| compound | space group | system | method | remark | result |
|---|---|---|---|---|---|
| Al<sub>0.35</sub>Si<sub>0.33</sub>La<sub>0.32</sub>O<sub>0.939</sub>N<sub>0.484</sub> glass | - | - | ML-r²SCAN | a learned potential made the glass | DC dielectric constant 14.3 |
| monolayer arsenene on Cd(0001) | - | - | ML-r2SCAN+rVV10 with HSE06 band edges | this method failed a lab check | Φ<sub>Bn</sub> 0.49 eV |
| CdBaO<sub>2</sub> | I-42d, No. 122 | (110) facet | ML-r²SCAN | - | valence band maximum below the vacuum level 3.92 eV |
| HfSe3 | Cmcm | - | ML-r2SCAN+rVV10 | - | electron effective mass m* 0.33 mₑ |
| ditungsten nitride | P-31m, No. 162 | - | ML-PBEsol + SOC | - | electron-phonon resistivity at 300 K 43.8 μΩ·cm |
| BaHCl (001) (P4/nmm) contacted by YSi<sub>2</sub> (10-10) (P6/mmm) | - | - | ML-r2SCAN+rVV10 with HSE06 band edges | this method failed a lab check | Φ<sub>Bn</sub> 2.21 eV |
| Sr2Al2GaSe7 | P21/c | - | ML-r2SCAN+rVV10 | - | estimated energy band gap 1.19 eV |
| 32.8Ta<sub>2</sub>O<sub>5</sub>–31.1Al<sub>2</sub>O<sub>3</sub>–36.1PbO glass (mol%) | - | - | ML-r²SCAN | a learned potential made the glass | DC dielectric constant 14.8 |
| P42/mnm MgF2(110) on I-42d CuGaS2(101) | - | - | ML-r2SCAN+rVV10 with HSE06 band edges | - | VBO (film relative to the substrate) -5.78 eV |
| NdNbGaSCl<sub>7</sub> | P2<sub>1</sub>2<sub>1</sub>2<sub>1</sub>, No. 19 | Cl vacancy, growth conditions giving the lowest defect formation energy | ML-r2SCAN+rVV10 with HSE06 band edges | further charges may be stable | formation energy with the Fermi level at midgap 1.06 eV |
| In<sub>0.4375</sub>Al<sub>0.5625</sub>As<sub>0.25</sub>P<sub>0.75</sub>/InP heterostructure on GaAs(001) | - | - | ML-HSE06 + SOC | this method failed a lab check | CBO (second layer relative to the first layer) -0.34 eV |
| Ta<sub>3</sub>C<sub>2</sub>As<sub>2</sub> | P-3m1, No. 164 | (11-20) facet | ML-r²SCAN | - | work function φ 4.32 eV |